compound  space group  theory  result
C6H4AgN3O3  P-1, #2  ML-r2SCAN+rVV10  enthalpy of formation -0.1 eV/atom
NaBr (100)/CuSbS2 (001) heterostructure  -  ML-r2SCAN+rVV10 with HSE06 band edges  valence band offset ΔEv (positive if lower in CuSbS2) -1.5 eV
V2F9  Cc  ML-r2SCAN+U and HSE06  static dielectric constant 6.3
monolayer SnSe2 on a PdBi2 electrode  -  ML-r2SCAN+rVV10  unrelaxed separation energy per unit area 0.5 J/m2